Estimates, from a fitted model

compound | ML-estimated average volume per atom [Å³]
ZrInRu2: 16.57
AgScTiO4: 12.42
SnBr2O6F2: 15.54
B0.95Si0.05As: 13.94
Mo0.36Ta0.64Se2: 21.4
La1.8NbHoBi0.2O7: 14.34
calcium zinc antimonide (CaZn5Sb): 20.1
BiH6C2SeN9O: 11.88